Neither calculated nor measured, every value below is a machine-learned model's estimate of what the named method would find. Some random noise has been added.

ML-r2SCAN+rVV10 predicts the work of separation (relaxed separated slabs minus the joined interface, per unit area, with the impurity on its preferred side) for the Ag(111)/TaN-ended ε-Fe2N-type Ta2N(-12-11) interface after the addition of 0.87 ML of Cl (remark: this method has passed no lab check, and failed one on pairs that react) to be about 0.6 J/m2.
ML-HSE06 puts the defect-pair binding energy for the Ti interstitial immediately neighbouring In on the Si sublattice in Si3N4 (remark: all defects neutral) at 4.7 eV.
What does ML-HSE06 give for the pair stabilization energy (energy saved by combining two neutral defects into a neutral complex) of a complex of the F_i defect and C substituting for Si at nearest-neighbour separation in SiGe? 0.36 eV.
Estimated total cluster binding energy for a vacancy decorated with one Al and three Si on adjacent substitutional sites in Ge (remark: all defects neutral) (ML-HSE06): 0.8 eV.
The ML-HSE06 functional places the neutral-pair binding energy for the nearest-neighbour pair of a single Na atom replacing B and Sr on the B sublattice in BAs at 2.1 eV.
Next is the Ru_i defect and the Na interstitial side by side in silicon, where ML-HSE06 puts the pair binding energy (neutral charge states, negative if unbound) at about 0.9 eV.
For a layer of Co(0001) on a substrate of Ta3N5(011) (pseudobrookite structure) with H at an areal density of 13.4 nm^-2 sandwiched between them (remark: not checked against measurements), we find the ML-r2SCAN work of adhesion (energy per area to part the interface into relaxed surfaces, leaving the impurity where the energy is lower) to be 0.8 J/m2.
ML-r2SCAN+rVV10 | K(110) in contact with Si-ended X1 oxyorthosilicate-type La2SiO5(010) across an interface containing 4.8 atoms of P per square nanometre (remark: this method failed a lab check: a work of adhesion's change between two substrates) | work of separation (relaxed separated slabs minus the joined interface, per unit area, with the impurity on its preferred side) | about 0.38 J/m²
In this work, the segregation energy per dopant atom for the Mo_i defect at the interface between ZrGe and Si(001) (remark: an idealized interface) at the ML-r2SCAN level is about -2.6 eV.
Estimated pairing energy (isolated neutral defects minus neutral pair, positive if bound) for a defect pair in monolayer WSe2 with a single Se vacancy next to S occupying one Se site (ML-HSE06): 0.6 eV.
Here the complex binding energy (sum of the two neutral formation energies minus that of the neutral pair) for the 1NN complex of the V_Si defect with interstitial N in zircon, ZrSiO4 is given by ML-HSE06 as about 7.91 eV.
ML-r2SCAN | an interstitial Nb atom placed at the Ni3Sn4-on-Si(001) interface (remark: an idealized interface) | segregation energy (negative when the best interface site is more stable than a site inside the semiconductor) | -2.2 eV
For a system consisting of the 1NN complex of Nb at an interstitial site with the Pt_i defect in rutile SnO2, the ML-HSE06 binding energy (drop in energy from two distant neutral defects to one neutral pair) is 1.25 eV.
